Approximate values from a learned model for possibly hypothetical materials (not first-principles results).

AlMnO2 (space group P6_3/mmc, #194), point defect V_Al, at the defect's most favorable μ limit / ML-r2SCAN with HSE06 band edges (remark: further charges may be stable) / formation energy with Fermi level in mid gap: 0.47 eV
mazorite (Ba3(PO4)2), point defect H_i, at the defect's most favorable μ limit / ML-r2SCAN with HSE06 band edges (remark: further charges may be stable) / formation energy with Fermi level in mid gap: 1.62 eV
RbTl2I3 (space group P-3m1), Te on I's site / an ML model of the study of a defect (r2SCAN+rVV10, against HSE06's band edges) (remark: further charges may be stable) / defect's formation energy in mid-gap, under the growth that favours it: 0.36 eV
TeSe (space group P1, #1), point defect Sn_Se, at the defect's most favorable μ limit / ML-r2SCAN+rVV10 with HSE06 band edges (remark: further charges may be stable) / formation energy with Fermi level in mid gap: 1.29 eV
Na2HgSiS4 (space group Pmn2_1, #31), point defect S_Hg, at the defect's most favorable μ limit / ML-r2SCAN with HSE06 band edges (remark: further charges may be stable) / formation energy with Fermi level in mid gap: 1.39 eV
cooperite (PtS), point defect Na_i, at the defect's most favorable μ limit / ML-r2SCAN with HSE06 band edges (remark: further charges may be stable) / formation energy with Fermi level in mid gap: 1.48 eV
BaBi2O4 (space group C2/m, #12), point defect Ni_Bi, at the defect's most favorable μ limit / ML-r2SCAN+rVV10 with HSE06 band edges (remark: further charges may be stable) / formation energy with Fermi level in mid gap: 1.36 eV
Bi2O2(TeO3) (space group Aem2), N on Te's site, in the growth that favours it most / ML-r2SCAN+rVV10 with HSE06 band edges (remark: further charges may be stable) / formation energy with Fermi level in mid gap: 3.40 eV
MoTe2 (space group R3m, #160), point defect Cl_Te, at the defect's most favorable μ limit / ML-r2SCAN+rVV10 with HSE06 band edges (remark: further charges may be stable) / formation energy with Fermi level in mid gap: 1.03 eV
YF3 (space group P6_3/m, #176), point defect V_F, at the defect's most favorable μ limit / ML-r2SCAN with HSE06 band edges (remark: further charges may be stable) / formation energy with Fermi level in mid gap: -1.34 eV
Hf2N2O (space group P-3m1, #164), point defect N_i, at the defect's most favorable μ limit / ML-r2SCAN with HSE06 band edges (remark: further charges may be stable) / formation energy with Fermi level in mid gap: 3.95 eV
NaSbF6 (space group R-3), F vacancy, in the growth that favours it most / ML-r2SCAN with HSE06 band edges (remark: further charges may be stable) / formation energy with Fermi level in mid gap: 0.72 eV